Surrogate-model predictions

quartz (silica) (space group No. 154), vacancy-carbon pair (V$_{Si}$–C$_{i}$); ML-estimated HSE06 hybrid DFT; pair binding energy for neutral defects (energy cost of separating the pair): 6.48 eV
corundum (alumina), nitrogen-sodium pair (N$_{O}$–Na$_{Al}$); estimated HSE06 hybrid DFT; pair binding energy for neutral defects (energy cost of separating the pair): 2.51 eV
SiC (space group F-43m), N migration by the interstitial mechanism, 3C, charge -1; surrogate HSE06 hybrid DFT; migration barrier: 2.44 eV
β-silicon nitride, aluminum-oxygen pair (Al$_{Si}$–O$_{i}$); estimated HSE06 hybrid DFT; pair binding energy for Al$_{Si}$ (q = -1) + O$_{i}$ (q = 0) ⇌ (Al$_{Si}$–O$_{i}$) (q = -1) (energy cost of separating the pair): 0.37 eV